ML estimates for known or invented materials:

Formula, Theory, Remark, Interfacial work of separation [J/m^2]
"Fm-3m RbCl(110) on P63/mmc ScAl3C3(0001), fit 2", ML-r²SCAN+rVV10, this method failed a lab check, 0.85
film of orthorhombic ZnSiN2 (010) on orthorhombic Si2N2O (100), ML-r²SCAN+rVV10, this method failed a lab check, 3.45